orthorhombic perovskite NaCoF3 / ML-r2SCAN+U shifted to the HSE06 gap / optical anisotropy Δn (589 nm): 0.0036
triclinic NiGe2SiO7 (P1) / ML-r2SCAN shifted to the HSE06 gap / optical anisotropy Δn (589 nm): 0.042